ML estimates for real and hypothetical materials:

formula & space group & system & method & remark & result \\
\hline
KLiAgAsSe4 & I-4 & (100) surface & ML-r2SCAN+rVV10 & - & valence band maximum below the vacuum level 5.5 eV \\
largely disordered Sc$_3$Ir on an a-Al$_2$O$_3$ substrate & - & - & ML-r²SCAN & a learned potential made the glass & work per unit area to separate the interface without relaxation 4.3 J m⁻² \\
NbLiO$_3$ & R$\bar{3}$ & - & ML-r²SCAN & - & m$_e$* 5 m₀ \\
Ce$_3$ScRb$_4$S$_8$ & R$\bar{3}$m & - & ML-r2SCAN+rVV10 & - & m$_e$* 1.0 m₀ \\
monolayer ZrSe2 on CoSi2(110) & - & - & ML-r2SCAN+rVV10 with HSE06 band edges & this method failed a lab check & n-type Schottky barrier 0.3 eV \\
hexagonal V$_2$AlC(0001) on trigonal ZrSe$_2$(0001) & - & - & ML-r2SCAN+rVV10 with HSE06 band edges & this method failed a lab check & n-type Schottky barrier 0.1 eV \\
V$_2$HfSi$_2$O$_{11}$ & P2$_1$ & - & ML-r²SCAN & - & ε$_{elec}$ from r2SCAN 3.2 \\
AgK$_5$Cl$_6$ & C2/m & - & ML-r2SCAN+rVV10 & - & m$_e$* 0.5 m₀ \\
KSeH & I4/m & - & ML-r2SCAN+rVV10 & - & shear modulus 10 GPa \\
amorphous Ge-Si-Sb (9 at.% Si and 7 at.% Sb, balance Ge) & - & - & ML-r2SCAN+D3 & a learned potential made the glass & energy of formation per atom -0.1 eV atom⁻¹ \\
Ga$_3$RhCo$_2$Zr$_3$ & P$\bar{6}$2m & - & ML-r²SCAN & - & plasma energy ħω_p 2.6 eV \\
Ni with La in solid solution (650 K) & - & - & ML-r²SCAN & - & ΔG$_{seg}$ at grain boundaries -2.2 eV \\